Note: every value here is a machine-learned estimate of the named method's result; none was calculated or measured. Some random noise has been added.

For a single Zn atom replacing Si at an interface site in the CaSi (CrB type)/Si(110) stack (remark: an idealized interface), the estimated r2SCAN energy of segregation (dopant at the optimal interface site minus dopant in the semiconductor) is -1.2 eV.
We report the estimated r2SCAN segregation energy for C occupying one Ge site located at the Ge(110)/Au boundary (remark: an idealized interface) as -0.4 eV.
For the FeB4 (relaxed from COD 1512396)/Si(110) heterointerface hosting a substitutional P atom (remark: an idealized interface), estimated r2SCAN gives the interfacial segregation energy as about -1.12 eV.
Turning to an extra Pd atom between lattice sites at the interface of Si(001) with an overlayer of Cu3Se2 (remark: an idealized interface), the estimated r2SCAN segregation energy amounts to -1.0 eV.
The short answer is that the estimated r2SCAN best-site segregation energy for interstitial Cr at the interface of Si(110) with an overlayer of ErBi (relaxed from COD 1539423) (remark: an idealized interface) is about -1.8 eV.
Question: For one Ru atom in an interstitial position at the interface that Si(001) forms with alpha-FeSi2 (remark: an idealized interface), what is the segregation energy (best interface site versus semiconductor bulk, negative values favour pile-up) in estimated r2SCAN? Answer: -2.5 eV.
Going by estimated r2SCAN, the dopant segregation energy (positive if the dopant prefers the semiconductor interior to every interface site) for the Ni_i defect at the SiGe(001) face beneath a layer of ScSi (remark: an idealized interface) should be about -2.3 eV.
The entry for Na at an interstitial site placed at the TiNi2Ga-on-Si(001) interface (remark: an idealized interface) records the estimated r2SCAN best-site segregation energy (interface minus semiconductor interior) as -0.6 eV.
For one O atom in an interstitial position at the plane of contact between Ni2Si and SiGe(110) (remark: an idealized interface), estimated r2SCAN gives the interface segregation energy as -1.2 eV.
Applied to Sn substituting for Ge in the interfacial region of V3Si (A15)/Ge(001) (remark: an idealized interface), estimated r2SCAN gives the segregation energy (final minus initial energy as the dopant leaves the semiconductor interior for the best interface site) as -0.6 eV.
In the estimated r2SCAN description of the HfZn2/Si(110) heterointerface hosting an extra Pd atom between lattice sites (remark: an idealized interface), the segregation energy (energy change on moving the dopant from inside the semiconductor to its most stable interface site) is -2.23 eV.
The estimated r2SCAN data give the segregation energy per dopant atom for Nb at an interstitial site at the interface of Ge(111) with an overlayer of Sr (remark: an idealized interface) as -1.9 eV.
What does estimated r2SCAN give for the segregation energy of a single Se atom replacing Si located at the Si(111)/Al boundary (remark: an idealized interface)? -1.9 eV.
